Ra3FeSbO7 in I4mm, No. 107 (T = 300 K) was studied in ML-r2SCAN+U, where its wave-like tunneling share of κL in percent equals 5.6.

Within ML-r²SCAN, Mg2BeZnSe4 in P1, No. 1 (T = 300 K) is found to have a wave-like tunneling share of κL in percent of 0.9.

Within ML-r²SCAN, Na2Al3AgPd3O12 in I-4m2 (at 300 K) is found to have a wave-like tunneling share of κL in percent of 6.8.

Within ML-r²SCAN, AgCu2SbS4 in Pmn2_1, No. 31 (T = 300 K) is found to have a wave-like tunneling share of κL in percent of 8.1.

Within ML-r²SCAN, Sc6UO12 in Pm, No. 6 (T = 300 K) is found to have a wave-like tunneling share of κL in percent of 15.9.

BaAs in P-62m, No. 189 (T = 300 K) was studied in ML-r2SCAN+rVV10, where its wave-like tunneling share of κL in percent equals 4.8.

Within ML-r2SCAN+rVV10, CdSb2S4 in C2/m, No. 12 (T = 300 K) is found to have a wave-like tunneling share of κL in percent of 10.9.

Sr2(SO4)F2 in P3_2, No. 145 (T = 300 K) was studied in ML-r²SCAN, where its wave-like tunneling share of κL in percent equals 31.3.